Approximate values from a learned model for possibly hypothetical materials (not calculations).

1. interface between Ag (001) and PbF₂ (110): ML-r2SCAN+rVV10 with HSE06 band edges electron barrier 2.26 eV
2. BO₅ScSi (P2₁/c, #14): ML-GW (G₀W₀@HSE06) estimated band gap 8.24 eV
3. Bi₂ILaSe₂Te₂ (P6₃mc, #186): ML-DFT (r2SCAN) estimated band gap 1.44 eV
4. Bi₄Ca₂ScSn (P2/m, #10): ML-r2SCAN+rVV10 plasma frequency 3.74 eV
5. S₄ScSr₂ (I4/mmm, #139): ML-DFT (r2SCAN) estimated band gap 0.00 eV
6. amorphous Si–Ta–O (17.4 at.% Si, 13.7 at.% Ta and 68.9 at.% O): an ML model of a learned potential density 4.25 g/cm³
7. Al3OF7 (Cmcm), (101) surface, from the bulk band edges: ML-hybrid DFT (HSE06) ionization energy 11.00 eV
8. Bi₃FeO₃₆Ta₁₂ (P1, #1): ML-DFT (r2SCAN) shear modulus 75 GPa
9. K4Sr6Ni5Ir5O30 (P1), (010) surface: ML-DFT (r2SCAN) work function 4.56 eV
10. monolayer GaSe on TaS2: ML-r2SCAN+rVV10 unrelaxed work of separation 0.26 J/m²
11. monolayer Bi2Te3 on Zr(0001): ML-r2SCAN+rVV10 unrelaxed work of separation 3.52 J/m²
12. bismuth tantalate (Immm, #71), oxygen vacancy migration, ion charge: -2, path: the easiest: ML-HSE06 on a learned potential's paths migration barrier 0.67 eV
13. FeInV₆ (Pm-3, #200): ML-DFT (r2SCAN) plasma frequency 2.49 eV
14. monolayer TiS₃/graphite interface: ML-r2SCAN+rVV10 unrelaxed work of separation 0.33 J/m²
15. CaCl₂(H₂O)₂ bilayer: ML-r2SCAN+rVV10 (remark: this method failed a lab check) work of separation 0.410 J/m²
16. indium tellurate (P321, #150), interstitial hydrogen atom (Hᵢ): ML-r2SCAN with HSE06 band edges (remark: further charges may be stable) transition level above valence band (+1/0) 3.05 eV